formula & space group & theory & remark & result \\
\hline
Zr5SnSb3 & P63/mcm & ML-PBEsol & - & modulus of elasticity in shear 63 GPa \\
amorphous Hf49Si31Zr20 oxide & - & ML-r2SCAN+rVV10 & a learned potential made the glass & density ρ 6.36 g/cc \\
V3Mo2Au & P4/mmm, No. 123 & ML-r²SCAN & - & bulk elastic modulus 196 GPa \\
CuWO3F2 & P-6, No. 174 & ML-r²SCAN & without LO-TO splitting & highest phonon wavenumber at q = 0 (without LO–TO splitting) 1010 1/cm \\